Y3MnPdRu4 (P3m1) by ML-r2SCAN -> heat of formation with spin-orbit effects included -0.33 eV per atom
HoCoSi3 (I4mm) by ML-r2SCAN (remark: 4f moments left out) -> slope of ln(magnetic moment) vs. ln(volume) 5.39
RuAg$_{2}$Cl$_{6}$ (P4/mnc) by ML-r2SCAN -> energy of the next same-spin conduction band above the lowest conduction band 0.01 eV
Fm-3m Ag(111) on Fm-3m CeO2(111), fit 3 by ML-r²SCAN+rVV10 with HSE06 band edges (remark: this method failed a lab check) -> E$_{F}$ − E$_{v}$ at the interface 2.81 eV
Na3Nd2WO6 (C2/m) by ML-r²SCAN+U -> DOS effective mass m*$_{DOS}$ (holes) 11.2 mₑ
Bi$_{2}$Ba$_{2}$Ra (P$\bar{3}$m1) by ML-r²SCAN+rVV10 shifted to the HSE06 gap -> refractive index perpendicular to the c axis at 589 nm 3.70
Cs$_{5}$Sb$_{4}$ (Cmce) by ML-r²SCAN+rVV10 -> estimated smallest same-k valence-to-conduction gap with SOC 0.35 eV
MoHf$_{2}$C (Pnna) by ML-r2SCAN -> average sound velocity 3.21 km/s